Estimates, from a fitted model

# ML-estimated band gap E_g [electronvolts]; ML-estimated Young's modulus E [GPa]; ML-estimated melting point T_m [kelvin]
NaGeAsO₄: 4.4, 59, 964
AgBSe₂: 2.8, 54, 929
In4Sn4GeSe12: 1.3, 38.3, 902
Cs₀.₅Rb₀.₅V₃Se₂S₁₂: 1.4, 24.6, 798
Ca₄CuNiN₄: 1.0, 111, 1581
Ca₂Re₃O₈: 0.65, 148, 1780
TiEr₃I₃O₅: 2.1, 67, 1685
Be₀.₂₅Hg₀.₇₅S: 1.5, 62, 1170
SrSi6O8: 3.8, 106, 1417
Sr₂.₁Ba₀.₉SbBO₃: 2.4, 72, 1742
Na₂Ca₃O₄: 5.6, 127, 1855
LaBe₃P₃: 0.45, 144, 1815
Cr₂Cl₃F₂: 2.7, 45.4, 911
CsTi2AgF11: 2.6, 31.4, 715
Li₀.₉Zn₀.₁Ge₁.₅Ga₀.₅N₃: 3.6, 215, 1652
CsPRuO₅: 1.4, 57, 1222
NaFe₃F₁₀ (P6₃): 3.6, 66, 966
LuPtSbO6: 2.5, 188, 1839
Pr2TeSe2: 1.7, 67, 1800
Cs3SmMo3O12 (Pnma): 3.8, 39.6, 1267
B₂(CrO₄)₃: 2.3, 43.9, 721
Ag5GaTe4: 0.71, 36.1, 1015
Fe₄O₄.₈N₀.₂ (Cmcm): 0.9, 152, 1500
GaAgI4: 3.1, 17.5, 588
KErZnS3: 3.3, 56, 1484
Rb₆SeI₄: 3.5, 15.6, 938
Sr₄MgRe₂O₁₂: 2.5, 157, 1742
KCr₅Se₈: 0.73, 74, 1394
Rb₂Sb₃: 0.62, 20.0, 812
Ga0.56Al0.44Sb (F-43m): 1.1, 77, 1014
Hf₂ZrCu₃S₉: 1.3, 69, 1392
Li3CaMnBi3: 0.11, 50, 988